# Learned estimates of DFT results for materials that may not exist (not calculations)

With ML-HSE06+SOC, we obtain for gallium arsenide/In0.6875Ga0.3125As0.1875P0.8125 grown on In0.4375Ga0.5625Sb(001) (remark: this method failed a lab check) an electron barrier from the first layer into the second of 0.27 eV.